Machine-learning estimates, not calculations

According to estimated r2SCAN+rVV10, Pt2B(0001) on a copper gallium sulfide (110) substrate (remark: this method failed a lab check: work of separation) has a work of separation of 1.6 J m-2.